{"compound": "Tl3Rb2I5", "space_group": "C2/m, no. 12", "method": "ML-r²SCAN+rVV10 shifted to the HSE06 gap", "birefringence value (Δn) at λ = 589 nm": 0.052}
{"compound": "Sn4BaBr3F9", "space_group": "P4/ncc, no. 130", "method": "ML-HSE06", "predicted smallest direct gap including spin–orbit coupling (SOC) [eV]": 3.73}
{"compound": "HfPdCaSe3", "space_group": "Cmcm, no. 63", "method": "ML-r2SCAN", "predicted smallest direct gap including spin–orbit coupling (SOC) [eV]": 0.28}
{"compound": "MgAgCsS2", "space_group": "Cmme, no. 67", "method": "ML-r²SCAN+rVV10 shifted to the HSE06 gap", "lowest photon energy with direct absorption coefficient α_dir ≥ 10 μm⁻¹ [eV]": 4.21}
{"compound": "Y2O2Te", "space_group": "I4/mmm, no. 139", "system": "zirconium incorporated on the yttrium sublattice (Zr_Y)", "method": "ML-r²SCAN with HSE06 band edges", "remark": "further charges may be stable", "transition level ε(0/−1) measured down from the CBM [eV]": 0.01}
{"compound": "InCuAgPd", "space_group": "P4mm, no. 99", "method": "ML-r2SCAN", "total DOS at the Fermi energy [per eV per atom]": 0.314}
{"compound": "Zn2PdAl", "space_group": "Cmcm, no. 63", "method": "ML-r2SCAN", "reflectance at the dip [%]": 55.6}
{"compound": "NiSnZr3", "space_group": "Pmc21, no. 26", "method": "ML-r2SCAN", "density of electronic states at εF [per eV per atom]": 0.81}
{"compound": "GaGd3S6", "space_group": "P21212, no. 18", "method": "ML-r²SCAN shifted to the HSE06 gap", "birefringence Δn at long wavelengths": 0.047}
{"compound": "Cr3Te3WI16O", "space_group": "P1, no. 1", "method": "ML-r²SCAN+rVV10", "electron density-of-states effective mass [m_e]": 2.9}
{"compound": "PtScP", "space_group": "P4/nmm, no. 129", "method": "ML-r2SCAN", "volume per atom [A^3/atom]": 16.5}
{"compound": "HfSiTi2N4", "space_group": "P2/m, no. 10", "method": "ML-r2SCAN", "cohesive energy including spin-orbit coupling [eV/atom]": 6.40}
{"compound": "Nb4CTe5", "space_group": "C2/m, no. 12", "method": "ML-r2SCAN", "bulk modulus [GPa]": 46}
{"compound": "SnMnCu2Se4", "space_group": "Pmn21, no. 31", "method": "ML-r²SCAN+rVV10", "predicted volume deformation potential of the band gap aV [eV]": -2.12}
{"compound": "FeSnSe2(110) surface", "space_group": "Pa-3, no. 205", "method": "ML-r²SCAN+rVV10", "predicted band gap at the surface [eV]": 0.34}
{"compound": "Mn6V2Ti3", "space_group": "Cmmm, no. 65", "method": "ML-r2SCAN", "remark": "probably metallic, and in good metals electrons carry most of the heat", "minimum lattice thermal conductivity κ_min [W/mK]": 1.10}